# Properties predicted by machine learning for materials that may not exist (not calculations)

Compound, Space group, Case, Functional, Result
arsenic(III) telluride, "Cmc21, no. 36", -, ML-r2SCAN+rVV10, r2SCAN-BTE orientationally averaged lattice thermal conductivity at 300 K in the isotopically pure limit 1.1 W m⁻¹ K⁻¹
LiCaB4AsP4, P-1, temperature: 300, ML-r²SCAN, r2SCAN-BTE orientationally averaged lattice thermal conductivity at 300 K in the isotopically pure limit 8 W m⁻¹ K⁻¹
GeHfSe3, Pnma, temperature: 300, ML-r2SCAN+rVV10, r2SCAN-BTE orientationally averaged lattice thermal conductivity at 300 K in the isotopically pure limit 2.3 W m⁻¹ K⁻¹
CaAcGa3GeN6, "Pna21, no. 33", at 300 kelvin, ML-r²SCAN, lattice contribution to thermal conductivity in the isotopically pure limit 4 W m⁻¹ K⁻¹